# Neural-network predictions for real and hypothetical materials (not simulated directly)

compound, space group, case, method, remark, result
"tetragonal BaTiO₃ (110) grown on tetragonal Ba₂SnO₄ (001), fit 2", -, -, ML-r²SCAN+rVV10 with HSE06 band edges, -, VBO (BaTiO₃ − Ba₂SnO₄) -1.2 eV
Li₂Cu(CO₃)₂·3H₂O, #14, -, ML-r²SCAN+rVV10, -, hole effective mass 20 m_0
Ag₂BeGeS₄, #82, -, ML-DFT-r2SCAN, -, static k value 9
amorphous Ga68Sn32 oxide, -, -, ML-r²SCAN+rVV10, a learned potential made the glass, volumetric mass density 5.8 g/cm^3
Ta₁₂Ti₂SiMo₁₀Os₂, #146, -, ML-r²SCAN+rVV10, -, shear modulus 101 GPa
Nb₃V₆AsN₂, #160, -, ML-DFT-r2SCAN, -, ΔHf -0.7 eV/atom
tetragonal ZrO₂ (101) grown on hexagonal ZnS (101̄0) [4H polytype], -, -, ML-r²SCAN+rVV10 with HSE06 band edges, -, VBO (ZrO₂ − ZnS) -2.1 eV
Pd₃C₂S₈, #164, "migration of the Pd vacancy, ion charge: 2, path: the easiest", ML-HSE06 on a learned potential's paths, -, migration energy ΔEm 1.3 eV
(1 0 0) CaAs₂O₆ surface, #15, -, an ML model of the study of adsorption in HSE06+D4 (starting from r²SCAN's structures), -, CO adsorption energy (HSE06+D4) -0.4 eV
amorphous lanthanum aluminum oxynitride (La₀.₈₇Al₀.₁₃O₀.₈₆₃N₀.₄₂₅), -, -, ML-r²SCAN+rVV10, a learned potential made the glass, formation energy -2.8 eV/atom
Ti₂WRh₉, #123, -, ML-DFT-r2SCAN, -, plasma frequency ωp 5.3 eV
(1 0 0) Cu₂HfI₃ surface, #12, from the bulk band edges, ML-DFT-r2SCAN, -, VBM depth below vacuum 4.3 eV
Mg₃Co₂O₆, #15, -, ML-DFT-HSE06, -, high-frequency dielectric constant ε∞ 4.3
P4/nmm ZrSiSe(001) on P-3m1 Ba5Ta4O15(0001), -, -, ML-r²SCAN+rVV10, this method failed a lab check, W_sep 0.3 J/m^2
I41md TaAs(103) on Pnma Sb2Se3(101), -, -, ML-r²SCAN+rVV10 with HSE06 band edges, this method failed a lab check, n-SBH 0.4 eV
cubic CdF₂ (111) with a tetragonal SmSF (001) overlayer, -, -, ML-r²SCAN+rVV10, this method failed a lab check, W_sep 1.1 J/m^2
"TaZr/a-ZrO₂ gate stack, with 7 O/nm² at the interface", -, -, ML-DFT-r2SCAN, a learned potential made the glass, unrelaxed work of adhesion 3.1 J/m^2
Mg2SrN2, I4/mmm, Sr on N's site, ML-DD-RSH-CAM, further charges may be stable, (0/+1) defect level above the top of the valence band 2.3 eV
amorphous S81Ta19 oxynitride with 14% N, -, -, ML-DFT-HSE06, a learned potential made the glass, estimated electronic gap counting tail states 3.8 eV
Ba₂SrBi₂, #15, -, ML-r²SCAN+rVV10, -, estimated VBM–CBM gap 0.7 eV
amorphous La₀.₇₄Sc₀.₂₆Ox, -, -, ML-DFT-r2SCAN, a learned potential made the glass, static dielectric constant ε0 25
Ca₂Cu₄SnGe₃, #157, -, ML-DFT-r2SCAN, -, ΔHf -0.3 eV/atom
NaPbB₅O₉, #14, Tl_Pb, ML-DFT-HSE06, further charges may be stable, (−1/0) defect level above the top of the valence band 1.9 eV
ZnTaO3F, P-1, Tb on Zn's site, ML-r²SCAN with HSE06 band edges, further charges may be stable; 4f levels left out, (−1/0) defect level above the top of the valence band 5.3 eV